Estimates from a network trained on simulations.

Compound	Space group	Method	Static ε_r
Bi2BrGdO4	P4/mmm	ML-r²SCAN	25.6
δ-lithium aluminate	-	ML-r²SCAN+U and PBEsol+U	12.3
lithium metaarsenate (LiAsO3)	Cc	ML-r²SCAN	5.25
Li7NbO6	R3	ML-r²SCANh	13.4
Ga2O5Ti	Pnnm	ML-r²SCAN	21.4
La5O12Y3	P1	ML-r²SCAN and HSE06	15.6
CaCuS2ScSe	Cmcm	ML-r²SCAN	19.7
MoO4Sc	Pbcn	ML-r²SCAN, with HSE06's ε∞	35.9
Al3O6Sb	C2	ML-r²SCANh	10.4
As4P5Ru	P-1	ML-r²SCAN	17.3
K4Na2O3	Fddd	ML-r²SCAN	9.3
NiO5Zr2	Cmcm	ML-r²SCAN+U, with HSE06's ε∞	14.3
Mo2NbO8	Cm	ML-r²SCAN+U and HSE06	15.1
As3GeNaSi2	Pm	ML-r²SCAN	10.3
yttrium oxytungstate (Y2WO6)	C2/c	ML-r²SCAN0	16.4
C4InKN4	I41/a	ML-r²SCANh	4.43
Ga2Ge3In2Mg2S11Se2	P21	ML-r²SCAN and r²SCAN+rVV10	9.3
BaDyFe2O5	Pmma	ML-r²SCAN+U and HSE06	23.2
NaAm3Ti2Sb2O14	C2/m	ML-r²SCAN, with HSE06's ε∞	26.7
Cu3Ge2NiS6Te2	C2	ML-HSEsol	11.5
C17H15ClO	P-1	ML-r²SCAN and HSE06	3.71
BaMg5CdTe2Se5	P-1	ML-r²SCAN	11.2
C2Nd16O23	P1	ML-r²SCAN	18.3
InNb2Rh2Sb	I-42d	ML-r²SCAN	32.6
AgZn2F5	Cmcm	ML-r²SCAN0	7.2
As2H2Li2Ni3O10	C2/m	ML-r²SCAN+U and HSE06	8.0
F6MnZn	R-3	ML-r²SCAN+U and HSE06	6.50
BiGaO3	R3m	ML-r²SCAN	28.9
Br12Ga3HoNa2	P-1	ML-r²SCAN and r²SCAN+rVV10	6.49
Au3InO6	C2/m	ML-HSE06	9.0
Al2AsLiS2	I-4m2	ML-r²SCAN and r²SCAN+rVV10	7.5